Estimates for ideal, clean interfaces

Q: What does ML-r2SCAN+rVV10 give for fcc Pt(111) deposited on cubic NbC(100)?
A: The work of separation is 3.2 J/m².

Task: estimate the ML-r2SCAN+rVV10 result for rhombohedral RbNdSe₂(0001) deposited on cubic GaSb(111)A.
Answer: work of separation 0.3 J/m²

Task: estimate the ML-r2SCAN+rVV10 result for Pm-3m ThTe(110) on Cmc21 Ag2GeS3(100) (remark: this method failed a lab check: work of separation).
Answer: work of separation 1.3 J/m²

Task: estimate the ML-r2SCAN+rVV10 result for cubic ScPdSb(100) deposited on tetragonal FeGa₃(001).
Answer: work of separation 2.2 J/m²

Task: estimate the ML-r2SCAN+rVV10 result for tetragonal SnO(001) deposited on cubic Rb₂S(110).
Answer: work of separation 0.2 J/m²

Task: estimate the ML-r2SCAN+rVV10 result for F-43m AlSb(110) on P21/m HfSe3(001).
Answer: work of separation 0.3 J/m²

Q: What does ML-r2SCAN+rVV10 give for trigonal CaZn₂As₂(101̄1) deposited on orthorhombic Cu₂CdGeS₄(010)?
A: The work of separation is 0.5 J/m².

Task: estimate the ML-r2SCAN+rVV10 result for tetragonal MnIr(112) deposited on orthorhombic BaAg₂(121).
Answer: work of separation 2.3 J/m²

Q: What does ML-r2SCAN+rVV10 give for Be(0001) on In2O3(0001) (corundum structure) (remark: this method failed a lab check: a work of adhesion's change between two substrates)?
A: The work of separation is 1.4 J/m².

Task: estimate the ML-r2SCAN+rVV10 result for tetragonal Ti₂N(110) deposited on cubic CsBr(110) (remark: this method failed a lab check: work of separation).
Answer: work of separation 0.7 J/m²

Task: estimate the ML-r2SCAN+rVV10 result for cubic BaMoO₃(111) deposited on TiSi₂(001) [Fddd].
Answer: work of separation 3.3 J/m²

Task: estimate the ML-r2SCAN+rVV10 result for cubic Cu₃NbSe₄(110) deposited on orthorhombic SiS₂(010).
Answer: work of separation 0.4 J/m²

Q: What does ML-r2SCAN+rVV10 give for hexagonal Sr(0001) deposited on hexagonal Mg(101̄1)?
A: The work of separation is 1.1 J/m².

Task: estimate the ML-r2SCAN+rVV10 result for Mn5Si3-type Y₅Si₃(101̄0) deposited on orthorhombic InOF(101) (remark: this method failed a lab check: work of separation).
Answer: work of separation 3.3 J/m²

Task: estimate the ML-r2SCAN+rVV10 result for Fd-3m YRh2(110) on Fm-3m Cs2TeCl6(110) (remark: this method failed a lab check: work of separation).
Answer: work of separation 1.8 J/m²

Task: estimate the ML-r2SCAN+rVV10 result for cubic Ir₃Ge₇(100) deposited on tetragonal MgH₂(110) (remark: this method failed a lab check: work of separation).
Answer: work of separation 1.2 J/m²

Q: What does ML-r2SCAN+rVV10 give for P-6m2 ZrTe(10-11) on P63mc CdSe(10-10) (remark: this method failed a lab check: work of separation)?
A: The work of separation is 1.4 J/m².

Q: What does ML-r2SCAN+rVV10 give for orthorhombic Ni₂Ge(001) deposited on cubic ZrC(100)?
A: The work of separation is 3.1 J/m².

Q: What does ML-r2SCAN+rVV10 give for hexagonal LaGa₂(0001) deposited on tetragonal La₂Pd₂O₅(110) (remark: this method failed a lab check: work of separation)?
A: The work of separation is 3.4 J/m².

Q: What does ML-r2SCAN+rVV10 give for P63mc BeO(11-20) on Pmn21 Te2SO7(010)?
A: The work of separation is 0.3 J/m².

Task: estimate the ML-r2SCAN+rVV10 result for a film of Ba(110) on VB(111) (remark: this method has passed no lab check, and failed one on pairs that react).
Answer: work of separation 2.1 J/m²

Q: What does ML-r2SCAN+rVV10 give for P4132 Mo3Al2C(100) on I4/mmm Ba2ZrO4(001) (remark: this method failed a lab check: work of separation)?
A: The work of separation is 1.5 J/m².

Q: What does ML-r2SCAN+rVV10 give for cubic MgAg(111) deposited on rhombohedral In₆WO₁₂(0001) (remark: this method failed a lab check: work of separation)?
A: The work of separation is 1.6 J/m².

Q: What does ML-r2SCAN+rVV10 give for orthorhombic AgCuS(110) deposited on cubic BaO(100)?
A: The work of separation is 1.1 J/m².